Ga$_2$CdCl$_4$ (P-42m, #111)
functional: ML-r2SCAN meta-GGA
predicted band gap: 2.9 eV

LaNiGaGe2 (P-3c1)
functional: ML-r2SCAN meta-GGA
bulk modulus: 94 GPa

Ca$_{28}$In$_{18}$Co$_7$Au$_8$ (P2$_1$, #4)
functional: ML-r2SCAN, from the Fermi surface
mean plasma frequency: 1.5 eV

RbTlCo2F6 (Pm), interstitial F
functional: ML-HSE06 hybrid DFT
remark: further charges may be stable
transition level above valence band (+1/0): 0.6 eV

Ba2MnO4 (I4/mmm), (100) surface
functional: ML-r2SCAN meta-GGA
ionization energy: 3.4 eV

Sr$_3$ZnAl$_{12}$ (P4/mmm, #123)
functional: ML-r2SCAN meta-GGA
formation energy: -0.1 eV/atom

MgAu2In2 (Pnma), (100) surface
functional: ML-r2SCAN meta-GGA
work function: 4.1 eV

Ca$_3$In$_3$Ge$_3$N$_7$ (P-1, #2), (10-2) surface
functional: ML-r2SCAN meta-GGA
ionization energy: 3.8 eV

PbSnO$_3$–NaTaO$_3$ heterointerface grown on LSAT(001)
functional: an ML model of a dielectric-dependent hybrid + SOC
remark: this method failed a lab check
hole barrier from the first layer into the second: 1.0 eV

Ag$_2$HfSe$_3$ (C2/m, #12)
functional: ML-HSE06 hybrid DFT
predicted band gap: 1.6 eV

amorphous W69P31 oxide
functional: ML-r2SCAN+rVV10
remark: a learned potential made the glass
Young's modulus: 40 GPa

ruthenium monosilicide (P2$_1$/c, #14), (104) surface
functional: ML-r2SCAN meta-GGA
work function: 4.9 eV